Estimates for ideal, clean interfaces

| formula | theory | remark | W_sep [J/m²] |
|---|---|---|---|
| WSi2(110) [I4/mmm] on MgPd(100) [Pm-3m] | ML-predicted r2SCAN+rVV10 | - | 3.31 |
| VNi3(112) [I4/mmm] on VN(100) [Fm-3m] | ML-predicted r2SCAN+rVV10 | - | 2.85 |
| Fe2B(101) [I4/mcm] on C(100) [Fd-3m] | ML-predicted r2SCAN+rVV10 | this method failed a lab check: work of separation | 4.44 |
| Ba(110)/B-terminated aluminium diboride-structured YB2(0001) | ML-predicted r2SCAN+rVV10 | this method has passed no lab check, and failed one on pairs that react | 3.22 |